Calculated results with some random noise added

When Ca incorporated on the Al sublattice next to Mg incorporated on the Al sublattice in wurtzite aluminum nitride is calculated with approximate hybrid DFT (HSE06), the binding energy (positive if they attract) (Ca_Al(+1) + Mg_Al(0) → Ca_Al–Mg_Al(+1)) is 0.54 eV. We ran approximate hybrid DFT (HSE06) on Sn incorporated on the Ga sublattice next to a H interstitial defect in IGZO (space group P2/m, monoclinic) (an ordered alloy) and found that its binding energy (positive if they attract) (Sn_Ga(+1) + H_i(+1) + 2 e⁻ → Sn_Ga–H_i(0)) is -0.52 eV. We ran approximate DFT (r2SCAN) on Cl hopping between interstitial positions in rutile tin dioxide (-1 charge state) and found that its migration barrier (along [0 0 1]) is 0.04 eV. We ran approximate hybrid DFT (HSE06) on a vacancy on the Al sublattice in corundum (alumina) (remark: v_Al can rearrange into a lower defect) and found that its transition level above valence band (-2/-3) is 2.03 eV. We ran approximate hybrid DFT (HSE06) on Be at a substitutional site next to O at a substitutional site in cubic diamond (carbon) and found that its transition level above valence band (+1/0) is 0.3 eV. When Al on Si's site next to C on Si's site in β-Si3N4 (space group P63/m) is calculated with approximate hybrid DFT (HSE06) (remark: the host may rearrange around Al_Si–C_Si(+1)), the transition level above valence band (+1/0) is -0.65 eV. When Mg incorporated on the Hf sublattice next to Sc incorporated on the Hf sublattice in ferroelectric orthorhombic hafnium oxide is calculated with approximate hybrid DFT (HSE06) (remark: the host may rearrange around Mg_Hf–Sc_Hf(+1)), the transition level above valence band (+1/0) is 0.73 eV. We ran approximate hybrid DFT (HSE06) on Bi at a substitutional site next to a H interstitial defect in diamond cubic silicon (space group Fd-3m, cubic) and found that its binding energy (positive if they attract) (Bi_Si(+1) + H_i(-1) → Bi_Si–H_i(0)) is 1.52 eV. When Fe incorporated on the Ga sublattice next to N incorporated on the O sublattice in monoclinic gallium oxide is calculated with approximate hybrid DFT (HSE06) (remark: the host may rearrange around Fe_Ga–N_O(+5); Fe_Ga–N_O(+5) may not be converged), the binding energy (positive if they attract) (Fe_Ga(+1) + N_O(+4) → Fe_Ga–N_O(+5)) is -0.67 eV. We ran approximate hybrid DFT (HSE06) on interstitial C next to interstitial C in 4H-SiC (space group P63mc) and found that its binding energy (positive if they attract) (between neutral defects) is 5.78 eV. We ran approximate hybrid DFT (HSE06) on B incorporated on the Ga sublattice next to a Ga self-interstitial in wurtzite gallium nitride (remark: B_Ga–Ga_i(+3) has rearranged away from the named sites) and found that its transition level above valence band (+3/+1) is 2.09 eV. When Te on Sb's site next to interstitial H in zinc-blende GaSb (space group F-43m) is calculated with approximate hybrid DFT (HSE06) (remark: the host may rearrange around Te_Sb–H_i(0)), the binding energy (positive if they attract) (Fermi level at the valence band's top) is -0.49 eV. When Mo hopping between interstitial positions in diamond-cubic germanium (+1 charge state, unpaired electrons: 1) is calculated with approximate hybrid DFT (HSE06) (remark: The search reached its limit of time before it had tried every likely hop, so a lower path is likelier than usual; The program warned of excitonic_instability at the lowest form or on the highest hop, so an electronic state may not be the lowest; If the spin changes on the way, to 3 unpaired electrons, the barrier in r2SCAN could be as low as 0.68 eV; If the spin changes on the way, to 5 unpaired electrons, the barrier in r2SCAN in the smaller cell could be as low as 0.83 eV), the migration barrier (in all three dimensions) is 1.61 eV. We ran approximate DFT (r2SCAN) on Sn hopping between interstitial positions in tetragonal strontium titanate (+4 charge state) and found that its migration barrier (in all three dimensions) is 2.35 eV. When Hf migration by the interstitial mechanism in InP (space group F-43m) (zinc-blende, charge +4) is calculated with approximate hybrid DFT (HSE06), the migration barrier (in all three dimensions) is 2.14 eV. We ran approximate hybrid DFT (HSE06) on Te incorporated on the As sublattice next to a vacancy on the Al sublattice in B3 aluminum arsenide (remark: v_Al can rearrange into a lower defect) and found that its binding energy (positive if they attract) (Te_As(+1) + v_Al(-2) → Te_As–v_Al(-1)) is 1.77 eV. When a H interstitial defect next to a H interstitial defect in rhombohedral lanthanum aluminate is calculated with approximate hybrid DFT (HSE06), the transition level above valence band (+2/0) is 2.6 eV. When Ti on In's site next to a vacancy of O in bixbyite In2O3 (space group Ia-3) is calculated with approximate hybrid DFT (HSE06), the binding energy (positive if they attract) (between neutral defects) is -0.18 eV. We ran approximate hybrid DFT (HSE06) on a vacancy on the F sublattice next to a vacancy on the F sublattice in cubic calcium fluoride (remark: at or just beyond a band edge in HSE06) and found that its transition level above valence band (-1/-2) is 9.74 eV. When a vacancy on the O sublattice next to a vacancy on the O sublattice in wurtzite zinc oxide is calculated with approximate hybrid DFT (HSE06) (remark: v_O–v_O(+4) may not be converged), the binding energy (positive if they attract) (v_O(+2) + v_O(+2) → v_O–v_O(+4)) is -1.44 eV. We ran approximate hybrid DFT (HSE06) on N incorporated on the O sublattice next to N incorporated on the O sublattice in magnesium oxide (space group Fm-3m, cubic) (remark: N_O–N_O(+4) may not be converged) and found that its binding energy (positive if they attract) (N_O(+1) + N_O(+3) → N_O–N_O(+4)) is 3.92 eV. When migration of the Cl_{O}–V_{O} pair in monoclinic zirconia (+1 charge state) is calculated with approximate hybrid DFT (HSE06) (remark: At the highest saddle the closed shell isn't the lowest electronic state), the migration barrier (within the (1 0 0) plane) is 2.89 eV. We ran approximate DFT (r2SCAN) on Sn hopping between interstitial positions in bulk 2H-molybdenum disulfide (+2 charge state) (remark: r2SCAN's barrier changed by -0.30 eV from the smaller supercell to the larger, so it may not be converged in the cell's size) and found that its migration barrier (within the (0 0 1) plane) is 1.02 eV. We ran approximate hybrid DFT (HSE06) on As incorporated on the Si sublattice next to C incorporated on the O sublattice in quartz (silica) (space group P3221, trigonal) (remark: As_Si–C_O can rearrange into a lower defect) and found that its binding energy (positive if they attract) (As_Si(0) + C_O(0) → As_Si–C_O(0)) is 3.2 eV.